Estimates, from a fitted model

# ML-estimated band gap [eV]; ML-estimated high-frequency relative permittivity
In0.3Al0.7N 3.69 4.7
TlBrO3 4.24 3.9
holmium yttrium vanadium selenide HoYV2Se8 0.76 9
Mn0.6Co0.4O2 0.82 7.6
Tl2SnMnSe4 1.16 9
Ag2Ga2SSe3 (C2) 1.99 6.6
Cl6FeLiSe2 2.22 3.7
neodymium barium copper oxide Nd2Ba0.04Cu0.96O4 1.79 6.0
Zn2TeSe 2.23 6.7
KFe3P6O20 2.72 3.0
Ni3LiSn2O6 2.16 5.3
La3Mo(ClO2)3 3.36 4.2
Ca0.1Ti0.9NiW0.028O3 2.46 5.3
Co0.08Mg0.92ZnPtO4 2.42 4.6
ZnCdGeO4 3.70 3.2
YSb0.1Bi1.9O4Cl 2.40 5.2
Mg5Al2Se8 3.60 4.9
MgAg2Si0.25Ge0.75S4 2.80 5.3
nickel neodymium niobium sulfide Ni2NdNbS6 0.68 11
Ca3Ge2O5F4 6.03 2.7
Nd1.5Bi0.5HgO4 2.90 4.8
CsPb2Cl0.23Br4.77 3.63 4.4
Cs4CuSb2I12 1.25 6.0
magnesium iron oxide Mg0.93Fe0.07O 4.60 3.1
copper vanadium sulfide Cu4VS4 1.26 8
MoWSe3.3O0.7 1.52 12
NaPr(IO3)4 4.25 3.8
BiI2.92Br0.08 1.80 7.5
SrC10OF4 (P21/c) 2.39 3.0
Cs3Sr2Ca2Cd2As5 1.12 7.6
cadmium strontium oxide Cd0.94Sr0.06O 2.66 5.1
barium calcium antimonide BaCa2Sb2 (P-3m1) 1.72 7.2